hexagonal BeO (10-10) on orthorhombic Bi2TeO5 (100) by ML-r2SCAN+rVV10 with HSE06 band edges → band offset VBM(BeO) − VBM(Bi2TeO5) -1.25 eV
NiSb on In2AsP(001) by ML-r²SCAN → interfacial energy γ 0.80 J m-2
amorphous Ge–Sb–Se (26 at.% Ge, 44 at.% Sb and 30 at.% Se) by ML-r2SCAN with HSE06's shift (remark: a learned potential made the glass; this method failed a lab check) → estimated Tauc band gap 0.34 eV
BaCaPb2Te2O12 in P312 by ML-r²SCAN → direction-averaged phonon thermal conductivity of the isotopically pure crystal at 300 K from the Boltzmann transport equation with r2SCAN 3.6 W/m·K
Ca3Si2P4 in P2_1/c, N_P by ML-r2SCAN with HSE06 band edges (remark: further charges may be stable) → E(0/-) - E_VBM 1.82 eV
amorphous Al–Sb–Se (17 at.% Al, 21 at.% Sb and 62 at.% Se) by ML-r2SCAN+D3 (remark: a learned potential made the glass) → E_form -0.41 eV/atom
cubic Sc2O3 (100) on trigonal Te (10-10) by ML-r2SCAN+rVV10 with HSE06 band edges → band offset VBM(Sc2O3) − VBM(Te) -2.89 eV
SrAgF5 (strontium silver fluoride) in C2/c by ML-r²SCAN → estimated bandgap 0.86 eV
spinel-type MgGa2O4 (001)–Al3Sc (111) interface by ML-r2SCAN+rVV10 (remark: this method failed a lab check) → ideal work of separation 0.97 J m-2
amorphous Y-Si-La-O-N (cation ratio Y:Si:La = 49:42:9, N/(N+O) = 0.37) by ML-r²SCAN (remark: a learned potential made the glass) → E_form -2.70 eV/atom
CoGeTe in Pmn2_1 by ML-r²SCAN → estimated bandgap 0.00 eV
Tm2HgS4 in Pnma by ML-HSE06 → high-frequency relative permittivity 5.78
β-Al1.5In0.25Ga0.25O3/β-AlGaO3 on β-Al1.25In0.5Ga0.25O3(−201) by an ML model of a dielectric-dependent hybrid + spin-orbit coupling (remark: this method failed a lab check) → band offset CBM(β-AlGaO3) − CBM(β-Al1.5In0.25Ga0.25O3) -0.21 eV
SrCaS2 (strontium calcium sulfide) in Pmmn by ML-r2SCAN+rVV10 → direction-averaged phonon thermal conductivity of the isotopically pure crystal at 300 K from the Boltzmann transport equation with r2SCAN 9.2 W/m·K
Fe2SeC in P6_3/mmc, (10-14) surface plane by ML-RPBE → adsorption energy of atomic carbon at the GGA-RPBE level 2.83 eV
1T-TaSe2/monolayer PbI2 junction by ML-r2SCAN+rVV10 with HSE06 band edges (remark: this method failed a lab check) → Schottky barrier height for electrons 0.73 eV